Estimates, from a fitted model

For each compound: ML-estimated rigidity [GPa]; ML-estimated θ_D [K]; ML-estimated highest phonon frequency [cm-1]; ML-estimated melting temperature [kelvin]
Mo4Tb2Mg3C3, 66 360 600 1798
La0.8Gd0.2Os0.87, 33.2 180 260 1613
ZnAg2Se2, 17.5 180 210 1162
FeCoPd, 64 350 260 1507
Ba0.15Ca0.85NdFeCuO5.15, 68 430 660 1740
EuMoFe, 33.8 230 260 1212
Hf3AlC2, 122 450 610 2801
Sr2Sm6Ti8O27, 91 530 800 1963